1. FeNi2Zn [Pmma], Ni and Zn on each other's sites, charge: 0: ML-r2SCAN meta-GGA energy to exchange two nearby atoms 0.1 eV
2. Ca3ZnSn4 [P4/mmm], Zn and Ca on each other's sites, charge: 0: ML-r2SCAN meta-GGA energy to exchange two nearby atoms 1.3 eV
3. cubic Mo9Zn7Pd8 [Fm-3m, #225], molybdenum–zinc anti-site defect pair, charge: 0: ML-r2SCAN meta-GGA energy to exchange two nearby atoms 0.9 eV
4. Nb4NiBi2 [I4/mcm], Ni and Nb on each other's sites, charge: 0: ML-r2SCAN meta-GGA energy to exchange two nearby atoms 2.0 eV
5. In4Sb3Te [P63mc], Te and Sb on each other's sites, charge: 0: ML-r2SCAN+rVV10 energy to exchange two nearby atoms -0.1 eV
6. triclinic Ca2MoN3 [P-1, #2], molybdenum–calcium anti-site defect pair, charge: 0: ML-r2SCAN meta-GGA energy to exchange two nearby atoms 4.7 eV
7. tetragonal KCu3O2 [I4_1/acd, #142], copper–potassium anti-site defect pair, charge: 0: ML-r2SCAN meta-GGA energy to exchange two nearby atoms 1.9 eV
8. tetragonal BaSr2Sn2O7 [P4_2/mnm, #136], strontium–barium anti-site defect pair, charge: 0: ML-r2SCAN meta-GGA energy to exchange two nearby atoms 0.3 eV
9. monoclinic ScGeNbO6 [C2/c, #15], germanium–scandium anti-site defect pair, charge: 0: ML-r2SCAN meta-GGA energy to exchange two nearby atoms 1.3 eV
10. AuSn [Pnma], Au and Sn on each other's sites, charge: 0: ML-r2SCAN meta-GGA energy to exchange two nearby atoms 0.8 eV
11. CeTh3O8 [P1], Ce and Th on each other's sites, charge: 0: ML-r2SCAN meta-GGA energy to exchange two nearby atoms -0.2 eV
12. trigonal BiCoTeO6 [P-31c, #163], bismuth–tellurium anti-site defect pair, charge: 0: ML-r2SCAN meta-GGA energy to exchange two nearby atoms 3.3 eV
13. triclinic C4H12BKO12Sr [P1, #1], strontium–boron anti-site defect pair, charge: 0: ML-r2SCAN meta-GGA energy to exchange two nearby atoms 3.2 eV
14. tetragonal CaMgIn6 [P4/mmm, #123], magnesium–indium anti-site defect pair, charge: 0: ML-r2SCAN meta-GGA energy to exchange two nearby atoms 0.0 eV
15. tetragonal In3AlSb4 [I-42m, #121], aluminum–indium anti-site defect pair, charge: 0: ML-r2SCAN+rVV10 energy to exchange two nearby atoms 0.0 eV
16. monoclinic Ba5Sb5N2 [C2/m, #12], nitrogen–antimony anti-site defect pair, charge: 0: ML-r2SCAN+rVV10 energy to exchange two nearby atoms 2.8 eV